Estimated by a model fitted to DFT

| crystal | space group | system | functional | remark | result |
|---|---|---|---|---|---|
| beta-silicon nitride | No. 176 | pair made of H at an interstitial site and a substitutional Li impurity at the Si site (H_i–Li_Si) | ML-estimated HSE06 | shallow levels aren't counted | transition level ε(2-/4-) measured from the VBM 5.58 eV |
| monoclinic hafnia | - | pair made of a substitutional Cu impurity at the Hf site and a substitutional Ca impurity at the Hf site (CuHf–CaHf) | estimated HSE06 | shallow levels aren't counted | transition level ε(2-/3-) measured from the VBM 1.76 eV |
| 4H-silicon carbide | No. 186 | pair made of Co at an interstitial site and a substitutional Ge impurity at the Si site (Co_i–Ge_Si) | ML-predicted HSE06 | shallow levels aren't counted | transition level ε(0/-) measured from the VBM 3.04 eV |
| alpha-quartz silicon dioxide | No. 154 | pair made of K at an interstitial site and a substitutional Ag impurity at the Si site (K_i–Ag_Si) | ML-HSE06 | shallow levels aren't counted | transition level ε(+/0) measured from the VBM 0.75 eV |
| diamond cubic silicon | - | pair made of Fe at an interstitial site and Zn at a substitutional site (Fe_i–Zn_Si) | ML-HSE06 | shallow levels aren't counted | transition level ε(0/-) measured from the VBM 0.63 eV |
| wurtzite gallium(III) nitride | No. 186 | pair made of a vacancy on the N sublattice and a substitutional Cu impurity at the Ga site (VN–CuGa) | estimated HSE06 | shallow levels aren't counted | transition level ε(+/0) measured from the VBM 1.28 eV |